{"formula": "orthorhombic Li₂GdHoSe₄", "sg": "Imm2", "xc": "ML-r2SCAN+rVV10 and r2SCAN", "infrared intensity I_IR of the strongest IR-active phonon [km/mol]": 731}
{"formula": "Mg3HfO5", "sg": "Pmma", "xc": "ML-r²SCAN", "crystal binding energy relative to isolated atoms [eV/atom]": 6.03}